Estimated by a model fitted to DFT

According to surrogate HSE06, F substituting for As next to substitutional Sn on the Ga sublattice in zinc-blende GaAs (F-43m) has an energy released by the reaction F_As(0) + Sn_Ga(+1) → F_As–Sn_Ga(+1) of 0.8 eV.
According to surrogate HSE06, one Fe atom in place of a host Al atom in the first coordination shell of one Al atom in an interstitial position in α-Al2O3 (remark: shallow levels aren't counted) has a E_C − ε(-1/-2) of 0.2 eV.
At the ML-predicted HSE06 level, the nearest-neighbour configuration of Ge substituting for Ga and an interstitial Ni atom in wurtzite GaN shows a binding energy (positive if they attract) (Ge_Ga(+1) + Ni_i(+2) → Ge_Ga–Ni_i(+3)) of -1.23 eV.
According to ML-HSE06, the C_Hf-Ca_Zr pair in HfZrO4 (Pc) (an ordered alloy) has a binding energy, neutral complex from neutral partners of 1.63 eV.
According to ML-predicted HSE06, Mg at a Si site paired with a Li_i interstitial in beta-Si3N4 (remark: shallow levels aren't counted) has a E(+1/0) − E_VBM of 0.06 eV.
According to ML-HSE06, substitutional Ga on the W site immediately neighbouring one N atom in place of a host Se atom in 2H-WSe2 (P63/mmc) has a binding energy evaluated at mid-gap of -0.37 eV.
At the ML-predicted HSE06 level, the B_La substitutional defect directly beside interstitial H in hexagonal La2O3 shows a fixed-charge binding energy for B_La(0) + H_i(+1) → B_La–H_i(+1) of 0.97 eV.
At the estimated HSE06 level, an extra Ni atom between lattice sites next to one Mn atom in place of a host Al atom in wurtzite AlN (remark: shallow levels aren't counted) shows a thermodynamic charge transition level (0/-1) from the valence band of 3.41 eV.
According to surrogate r2SCAN, interstitially diffusing Co in the +3 charge state in rutile GeO2 has a long-range migration barrier of 2.13 eV.
According to surrogate r2SCAN, interstitial C diffusion in Si (Fd-3m) (diamond-cubic, charge +2) has a long-range migration barrier of 0.55 eV.
According to ML-predicted HSE06, an extra, interstitial Cu atom beside a Ta_Ge substitution in germanium has a charge-conserving binding energy for Ta_Ge(+1) + Cu_i(+1) → Ta_Ge–Cu_i(+2) of -0.12 eV.
According to ML-predicted HSE06, interstitial Re diffusion in BeO (P63mc) (wurtzite, charge +1) has a migration barrier of 2.14 eV.